Surrogate-model predictions

skutterudite IrSb₃(110) with a trigonal Ta₂C(0001) overlayer
functional: ML-predicted r2SCAN+rVV10
remark: this method failed a lab check: work of separation
work of separation W_sep: 3.14 J/m2

zircon-type CaCrO₄(110) with a cubic K₂Pt(111) overlayer
functional: ML-predicted r2SCAN+rVV10
work of separation W_sep: 0.48 J/m2

R3m NiS(02-21) on R3m GeTe(11-20)
functional: ML-predicted r2SCAN+rVV10
remark: this method failed a lab check: work of separation
work of separation W_sep: 0.76 J/m2

tetragonal Bi₂OS₂(001) with a cubic ScSb(100) overlayer
functional: ML-predicted r2SCAN+rVV10
remark: this method failed a lab check: work of separation
work of separation W_sep: 0.88 J/m2

face-centered cubic Al(110) with an anti-ThCr2Si2-type La₂BiO₂(101) overlayer
functional: ML-predicted r2SCAN+rVV10
work of separation W_sep: 1.4 J/m2

Co(0001) bonded to RuO₂(101) (rutile type)
functional: ML-predicted r2SCAN+rVV10
remark: this method has passed no lab check, and failed one on pairs that react
work of separation W_sep: 3.03 J/m2

rhombohedral CaCN₂(01-12) with a tetragonal SrMoO₄(001) overlayer
functional: ML-predicted r2SCAN+rVV10
work of separation W_sep: 0.71 J/m2

B35 CoSn(10-10) with a 3C-Ag(110) overlayer
functional: ML-predicted r2SCAN+rVV10
work of separation W_sep: 2.57 J/m2

cubic MgS(100) with a tetragonal BaNb₄O₆(001) overlayer
functional: ML-predicted r2SCAN+rVV10
remark: this method failed a lab check: work of separation
work of separation W_sep: 0.69 J/m2

Fm-3m Ir2P(111) on Pnma Ca2Sn(001)
functional: ML-predicted r2SCAN+rVV10
remark: this method failed a lab check: work of separation
work of separation W_sep: 2.45 J/m2

cubic GaN(110) with a hexagonal Hf₅Al₃N(10-10) overlayer
functional: ML-predicted r2SCAN+rVV10
remark: this method failed a lab check: work of separation
work of separation W_sep: 3.03 J/m2

tetragonal AgGaS₂(103) with a hexagonal SrAg₅(0001) overlayer
functional: ML-predicted r2SCAN+rVV10
remark: this method failed a lab check: work of separation
work of separation W_sep: 1.45 J/m2